{"compound": "crystalline Ti3TaC4 electrode on amorphous HfO2", "method": "ML-r2SCAN meta-GGA", "remark": "a learned potential made the glass; this method failed a lab check", "effective work function (EWF) [eV]": 4.39}
{"compound": "cubic platinum", "space_group": "No. 225", "system": "Ca as a dilute alloying solute", "method": "ML-r2SCAN meta-GGA", "heat of solution ΔH_sol from the pure element [eV]": -2.30}
{"compound": "Cr(110) on ScN(001) (rock salt structure)", "method": "ML-r2SCAN+rVV10 with HSE06 band edges", "n-type barrier height [eV]": -0.37}
{"compound": "(1 0 0)-oriented orthorhombic Cs2NaAs surface", "space_group": "No. 63", "method": "ML-r2SCAN+rVV10", "ionization energy [eV]": 1.62}
{"compound": "monoclinic HfZr2Sc6Ta15Mn12", "space_group": "No. 4", "method": "ML-r2SCAN meta-GGA", "ΔEf [eV per atom]": 0.00}
{"compound": "stack with a mixed oxide of lanthanum (75%) and tellurium (25%) between amorphous SiO2 and amorphous HfO2", "method": "ML-r2SCAN meta-GGA", "remark": "a learned potential made the glass; this method failed a lab check; the HfO2 is largely crystalline", "shift in threshold voltage [V]": -0.617}
{"compound": "amorphous La33Te29Ti26Bi12 oxide", "method": "ML-r2SCAN+rVV10", "remark": "a learned potential made the glass", "elastic modulus [GPa]": 62}
{"compound": "RuAl (110)/1L PbI2 contact", "method": "ML-r2SCAN+rVV10", "unrelaxed work of separation W_sep [J/m^2]": 1.23}
{"compound": "Ni2Ge/Si (110) stack, with Pt segregated at the interface", "method": "ML-r2SCAN meta-GGA", "interfacial energy per unit area (γ_int) [J/m^2]": -0.09}
{"compound": "orthorhombic scandium tantalate", "space_group": "No. 30", "system": "S atom occupying a Sc lattice site", "method": "ML-DD-RSH-CAM", "remark": "further charges may be stable", "(1+/0) thermodynamic transition level above the valence band edge [eV]": 4.57}
{"compound": "orthorhombic La7SbSe5", "space_group": "No. 63", "method": "ML-r2SCAN meta-GGA", "shear modulus of elasticity [GPa]": 29.0}
{"compound": "triclinic Bi7ScTi16O44", "space_group": "No. 1", "system": "pair of Sc_Bi and Bi_Sc antisite defects, charge: 0", "method": "ML-r2SCAN meta-GGA", "E_f (close antisite pair) [eV]": 0.51}